Estimated by a model fitted to DFT

ML-estimated r2SCAN+rVV10 gives a ScSe (100) [Fm-3m]/NaAlF4 (010) [Cmcm] stack (remark: this method failed a lab check: work of separation) a separation work of 0.18 J m⁻².
ML-estimated r2SCAN+rVV10 predicts that a Zr (10-10) [P6_3/mmc]/HoTe (100) [Fm-3m] stack has a separation work of 1.95 J m⁻².
ML-estimated r2SCAN+rVV10 gives Fm-3m MgO(100) on Fm-3m LiBr(100) a separation work of 0.35 J m⁻².
ML-estimated r2SCAN+rVV10 gives an YSi2 (10-10) [P6/mmm]/BaSnO3 (110) [Pm-3m] stack (remark: this method failed a lab check: work of separation) a separation work of 1.87 J m⁻².